A (011) slab of CaSnBi2O5 (Pmmm, orthorhombic) was studied in ML-DFT (r2SCAN), where its vacuum work function equals 3.79 eV.